Learned estimates of DFT results for known or invented materials:

- glassy Fe0.74Ni0.18P0.08: ML-r2SCAN meta-GGA (remark: a learned potential made the glass) gravimetric density 7.65 g/cc
- Al4Ba3O15Sr3Y2 (R3), Y vacancy, at the chemical potential limit most favorable to the defect: ML-r²SCAN with HSE06 band edges (remark: further charges may be stable) E_form (EF at midgap) 0.60 eV
- BaBAsO5 (P3121), (10-10) surface, from the bulk band edges: ML-HSE06 hybrid DFT ionization potential 8.19 eV
- SiGe(110) covered by Nb6C5: ML-r²SCAN with HSE06 band edges (remark: this method failed a lab check) φBn 0.57 eV